Properties predicted by machine learning for materials that may not exist (not calculations):

ML-r²SCAN+rVV10 with HSE06 band edges gives the interface between Sb(0001) and rutile-type SnO2(100) a Schottky barrier Φn of -0.59 eV.
ML-r²SCAN+rVV10 with HSE06 band edges predicts that the interface between Rh(111) and rock salt-type KCl(001) has a Schottky barrier Φn of 2.91 eV.
ML-r²SCAN+rVV10 with HSE06 band edges gives the interface between La(111) and TiO2(110) (rutile type) a Schottky barrier Φn of 0.30 eV.
ML-r²SCAN+rVV10 with HSE06 band edges predicts that the interface between Ni(111) and BN(110) (zinc blende type) has a Schottky barrier Φn of 3.10 eV.
ML-r²SCAN+rVV10 with HSE06 band edges predicts that the interface between Cu(111) and TiO2-terminated cubic perovskite-type BaTiO3(001) has a Schottky barrier Φn of 0.00 eV.
ML-r²SCAN+rVV10 with HSE06 band edges predicts that the interface between CoAl(110) and ZrO2(111) (baddeleyite type) has a Schottky barrier Φn of 1.34 eV.
ML-r²SCAN+rVV10 with HSE06 band edges predicts that the interface between TiAl(101) and orthorhombic perovskite-type NaTaO3(001) has a Schottky barrier Φn of -0.04 eV.
ML-r²SCAN+rVV10 with HSE06 band edges predicts that the interface between Ca(111) and In2O3(110) (bixbyite type) has a Schottky barrier Φn of -0.60 eV.
ML-r²SCAN+rVV10 with HSE06 band edges predicts that the interface between Ga(010) and berlinite-type AlPO4(10−12) has a Schottky barrier Φn of 2.91 eV.
ML-r²SCAN+rVV10 with HSE06 band edges predicts that the interface between Sb(0001) and monoclinic tungsten trioxide-type WO3(001) has a Schottky barrier Φn of 0.36 eV.
ML-r²SCAN+rVV10 with HSE06 band edges predicts that the interface between Pt(001) and rock salt-type NaCl(110) has a Schottky barrier Φn of 3.14 eV.
ML-r²SCAN+rVV10 with HSE06 band edges gives the interface between Ni(001) and wurtzite-type BeO(10−10) a Schottky barrier Φn of 5.31 eV.